Source of all values: a machine-learned model estimating the named method's output, not calculations or measurements. Some random noise has been added.

With surrogate r2SCAN, the impurity-modified work of separation for an interface holding 0.17 ML of Zr between NiAl(110) and TiB(101) (FeB structure) (remark: not checked against measurements) is 2.3 J/m2.
We report the surrogate HSE06 total binding energy (energy released on assembling the neutral cluster from isolated neutral defects) for the CSn2V complex in Si (Fd-3m) as about 2.3 eV.
For the binding energy (separated minus paired, all defects neutral) of vanadium at a site normally held by Ti and an extra vanadium atom between lattice sites side by side in anatase TiO2, surrogate HSE06 yields 1.36 eV.
For Mg(0001) deposited over 1.3e15 C atoms per square centimetre on ZrC(001) (rock salt structure) (remark: not checked against measurements), the surrogate r2SCAN relaxed work of adhesion is 1.1 J/m².
Question: For Sr-ended cubic perovskite-type SrVO3(001) coated with CuPd(110), with a sheet density of 1.1e15 H atoms per cm² at the boundary (remark: not checked against measurements), what is the relaxed adhesion energy (work per area to split the interface, minimized over which surface keeps the impurity) in surrogate r2SCAN? Answer: about 0.9 J/m2.
Surrogate HSE06 | an interstitial Li atom next to the Nb_Ge substitutional defect in SiGe, ordered as zinc blende (the real alloy is random) | pair stabilization energy (energy saved by combining two neutral defects into a neutral complex) | 0.69 eV
